Approximate values from a learned model for real and hypothetical materials

[ML-DFT (r2SCAN)] Y₆Rh₅ (001) (space group I4/mmm, no. 139): WF = 3.32 eV
[ML-r2SCAN+rVV10] Th₂SbTe (0001) (space group R3̄m, no. 166): WF = 4.21 eV
[ML-DFT (r2SCAN)] Zr₂TaSe₂ (601) (space group C2/m, no. 12): WF = 3.54 eV
[ML-DFT (r2SCAN)] β-Ta₃Ge (110): WF = 3.75 eV